A machine-learned model estimated all of the following values to approximate the stated functional; they are not calculations or measurements. Some random noise has been added.

In the surrogate HSE06 description of a defect pair of N-site As and Al-site Ta (As(N)–Ta(Al)) in wurtzite aluminum nitride, the complex binding energy for neutral defects (energy cost of separating the pair) is 0.5 eV.
Result for interstitial Na next to interstitial Nb in hexagonal La2O3 (P-3m1), surrogate HSE06 level, binding energy (positive if they attract) (between neutral defects): 0.7 eV.
With exchange and correlation described by surrogate HSE06, the binding energy (positive if they attract) (between neutral defects) for a complex of silver at an interstitial site and aluminum at an interstitial site in ZB InP is 0.7 eV.
As for Be on In's site next to interstitial Cr in bixbyite In2O3 (Ia-3), the complex binding energy for neutral pair from neutral constituents (> 0 is attractive) with surrogate HSE06 comes out at 4.4 eV.
Our surrogate HSE06 estimate of the pair binding energy (neutral charge states, negative if unbound) for a pair of adjacent defects in 1L-MoS2 comprising Pd occupying one Mo site and Re occupying one Mo site is about 1.3 eV.
For O-site Se paired with W at an interstitial site in wurtzite beryllium monoxide, the binding energy of the complex for neutral pair from neutral constituents (positive if bound) expected from surrogate HSE06 is 0.36 eV.
In the surrogate HSE06 description of a complex of Sr-site Ta and the C interstitial in tetragonal SrTiO₃ (I4/mcm), the binding energy (positive if they attract) (between neutral defects) is 4.3 eV.
Checked the surrogate HSE06 pair binding energy for neutral defects (positive means attraction) for a nitrogen substitutional on oxygen complexed with a sodium substitutional on zirconium in monoclinic zirconium(IV) oxide (P21/c, #14) and got about 1.0 eV.
The surrogate HSE06 number for the binding energy (positive if they attract) (between neutral defects) of the C_i-Ni_Hf associate in hafnon (hafnium silicate) is 4.6 eV.
With exchange and correlation described by surrogate HSE06, the neutral-state binding energy for Ta on the W sublattice and one B atom in place of a host W atom in adjacent positions in the 1L-WS2 lattice is 0.5 eV.
Method: surrogate HSE06; property: binding energy (positive if they attract) (between neutral defects); structure: a nearest-neighbor C_N–Ga_Al pair in wurtzite aluminum nitride (No. 186); value: 0.7 eV.
According to surrogate HSE06, the complex binding energy (isolated defects minus complex) for neutral defects for a complex of a Ni-on-Si substitution and a Se-on-O substitution in hafnon (HfSiO<sub>4</sub>) equals about 2.3 eV.
For the E<sub>b</sub> for neutral pair from neutral constituents (positive = bound) for a defect pair of lanthanum incorporated on the silicon sublattice and silver incorporated on the zirconium sublattice (La<sub>Si</sub>–Ag<sub>Zr</sub>) in zircon-type ZrSiO<sub>4</sub>, the surrogate HSE06 value is 1.5 eV.
Going by surrogate HSE06, the binding energy E_b for neutral pair from neutral constituents (positive if bound) for a copper-on-gallium substitution adjacent to a nitrogen-on-antimony substitution (Cu_Ga–N_Sb) in zincblende gallium antimonide should be 0.31 eV.
For reference, the surrogate HSE06 binding energy (positive if they attract) (between neutral defects) for a Na–Ga defect pair (Na_Be–Ga_Be) in bromellite (beryllia) is about 6.8 eV.
Question: For 1L-WS2 with one Mo atom adsorbed on the sheet sitting right next to Ca substituting for W (remark: all defects neutral), what is the pairwise binding energy in surrogate HSE06? Answer: 5.35 eV.
The table lists the surrogate HSE06 Eb for neutral pair from neutral constituents (positive = bound) for the complex formed by a ruthenium interstitial and selenium on the oxygen site in ZrSiO4 (zirconium silicate) (I4_1/amd) as 0.3 eV.
The short answer is that the surrogate HSE06 pair binding energy for neutral defects (isolated defects minus complex) for Be on Zr's site next to interstitial Zn in ZrSiO4 (I41/amd) is about 7.8 eV.
